ML-r2SCAN+rVV10 with HSE06 band edges predicts that the cubic PbTe(110)/monoclinic Y2MoO6(100) heterojunction has a valence-band offset (PbTe minus Y2MoO6) of 2.5 eV. ML-r2SCAN gives P in Rh at 550 K a GB segregation free energy of -1.5 eV.